| Formula | Symmetry | Case | Theory | Remark | E(0/-1) - E_VBM [eV] |
|---|---|---|---|---|---|
| PbSnS2 | Pmc21 | Sn on S's site | ML-r2SCAN with HSE06 band edges | further charges may be stable | 0.68 |
| YPtSb | F-43m | C on Sb's site | ML-r2SCAN with HSE06 band edges | further charges may be stable | 0.00 |
| Be2ZnTe3 | Imm2 | Te on Zn's site | ML-DD-RSH-CAM | further charges may be stable | 1.73 |
| trigonal calcium zinc arsenide (CaZn2As2) | P-3m1, No. 164 | Tb at the Ca position | ML-DD-RSH-CAM | further charges may be stable; 4f levels left out | 1.37 |
| Hf3O3N2 | Cm | Nb on Hf's site | ML-r2SCAN with HSE06 band edges | further charges may be stable | 3.47 |
| trigonal barium rubidium tin sulfide (BaRb2SnS4) | P3121, No. 152 | vacancy on the Sn sublattice | ML-r2SCAN with HSE06 band edges | further charges may be stable | 2.26 |
| triclinic Ga27As26N | P1, No. 1 | O at the N position | ML-HSE06 | further charges may be stable | 0.89 |
| triclinic Ba2CaSm3Al3O12 | P1, No. 1 | C at the O position | ML-HSE06 | further charges may be stable; 4f levels left out | 3.01 |
| Na3Pb2NpS6 | C2/m | F on S's site | ML-HSE06 | further charges may be stable | 1.39 |
| orthorhombic Li6Ga3Bi2BSb4 | Cmce, No. 64 | Sb self-interstitial | ML-HSE06 | further charges may be stable | 0.32 |
| orthorhombic ScSbTe3 | Pnma, No. 62 | Cr at the Sc position | ML-HSE06 | further charges may be stable | 0.84 |
| trigonal ScGaTeO6 | P-31c, No. 163 | Mg at the Sc position | ML-r2SCAN with HSE06 band edges | further charges may be stable | 1.22 |
| rhombohedral calcium yttrium zirconium oxide (CaY2ZrO6) | R3, No. 146 | Al at the Zr position | ML-r2SCAN with HSE06 band edges | further charges may be stable | 1.53 |
| SrPbSeIF | P4/nmm | F vacancy | ML-r2SCAN with HSE06 band edges | further charges may be stable | 2.12 |
| hexagonal gallium nitride (GaN) | P63mc, No. 186 | Mn at the Ga position | ML-r2SCAN | further charges may be stable | 1.83 |
| La2S3 | Ia-3 | S vacancy | ML-HSE06 | further charges may be stable | 3.21 |
| monoclinic hafnium oxide (HfO2) | P21/c, No. 14 | Al at the Hf position | ML-r2SCAN with HSE06 band edges | further charges may be stable | 1.03 |
| monoclinic Pb4O2SBr2 | C2/m, No. 12 | vacancy on the S sublattice | ML-r2SCAN+rVV10 with HSE06 band edges | further charges may be stable | 2.12 |
| monoclinic BaLa4Si3O13 | P21/m, No. 11 | N at the O position | ML-HSE06 | further charges may be stable | 2.13 |
| tetragonal CuAl3As2Se2 | P-4m2, No. 115 | B at the As position | ML-DD-RSH-CAM | further charges may be stable | 0.47 |
| monoclinic strontium gallium phosphide (Sr3Ga2P4) | C2/c, No. 15 | vacancy on the P sublattice | ML-DD-RSH-CAM | further charges may be stable | 1.12 |
| BaSnF6 | R-3m | O on F's site | ML-r2SCAN with HSE06 band edges | further charges may be stable | 4.23 |
| tetragonal magnesium beryllium sulfide (MgBeS2) | I-42d, No. 122 | Co at the Mg position | ML-r2SCAN with HSE06 band edges | further charges may be stable | 3.38 |
| AlVO2(SeO3)2 | C2 | V on Al's site | ML-HSE06 | further charges may be stable | 3.42 |